Output of a DFT surrogate (not calculations).

crystal & functional & remark & work of separation [J/m²] \\
\hline
TiSi2(021) (Cmcm) on a BaAg2(121) substrate, lattice match 3 & ML-r²SCAN+rVV10 & this method failed a lab check & 1.7 \\